Estimates, from a fitted model

ML-estimated polycrystalline bulk modulus [GPa]:
F₇MgN₁₂ (C2/m) = 12.3
Mg₂Si₀.₉₅Ge₀.₀₅O₄ = 138
Ge₂LiO₂ (C2/m) = 46.3
Sm1.95La0.05SrY2O7 = 132
BaGeO₉Si₃ = 125
Ce0.06Y0.94C0.97 = 108
Lu₀.₉Ni₆Sn₅.₉₆Si₀.₀₄ = 122
C₄FeSiTi₆ = 188
Te6C5 = 15.9
Ni₁.₃Zn₀.₇O₂ = 184
Mg0.07Fe0.93O = 160
LiNi₄Sb₁₂ = 81
CuSe0.4O0.6 = 63
As₁₂Cu₄Y = 82
Ge₂.₈₃₃₉In₀.₁₁₈₁Pd₀.₉₅₄Ru₂.₀₉₄ = 173
LiBr0.94Cl0.06 = 26.9
CaH₂O₅S = 47.3
CdRh = 149
Li3GaH6 = 23.9
Mg₄O₉Sb₂ = 153
NaTbTi2CP2O7 = 86
Sr₀.₉₇Ca₀.₀₃CO₃ = 61
OPr₃Sc = 61
Hg₀.₀₂Cd₀.₉₈S = 60
GeNi₂W₃ = 277
Al₃Ir = 150
CsEu(CoAs)4 = 46.5
Al₄O₂₃Si₆Sr₂Yb₂ = 142
GaLiPd₄Sb₂ = 111
AlRh₃ = 222
Cu₄ErGe₈ = 100
CsEuFe₄P₄ = 58